Estimated by a model fitted to DFT

crystal & symmetry & system & functional & remark & result \\
\hline
wurtzite GaN & - & Be atom at an interstitial site next to a Fe interstitial & ML-HSE06 & shallow levels aren't counted & transition level for +2/+1 relative to the VBM 3.08 eV \\
monoclinic HfO2 & - & Mn_i-O_i pair & ML-predicted HSE06 & shallow levels aren't counted & +3/+2 charge-state transition energy above the VBM 1.59 eV \\
diamond-cubic Ge & Fd-3m & complex formed by an interstitial vanadium atom and a C substitutional & ML-HSE06 & - & binding energy (positive if they attract) (C_Ge(0) + vanadium_i(+2) → C_Ge–vanadium_i(+2)) 0.14 eV \\
4H-SiC & - & P_Si substitution next to a Cl interstitial & estimated HSE06 & - & binding energy (positive if they attract) (P_Si(+1) + Cl_i(+1) → P_Si–Cl_i(+2)) -0.32 eV \\
c-Si & - & interstitial Li next to interstitial Ni & estimated HSE06 & - & complex binding energy, Li_i(+1) + Ni_i(0) → Li_i–Ni_i(+1) 0.08 eV \\
rutile GeO2 & - & Hf_Ge-Zr_Ge complex & estimated HSE06 & - & binding energy (positive if they attract) (between neutral defects) 0.1 eV \\
GaP & F-43m & migration of interstitial Au, zinc-blende, charge -1 & surrogate r2SCAN & - & long-range migration barrier 0.79 eV \\
α-Al2O3 & - & one O atom in an interstitial position immediately neighbouring the Re-on-Al substitution & surrogate HSE06 & shallow levels aren't counted & thermodynamic +1/0 level above the valence band 3.1 eV \\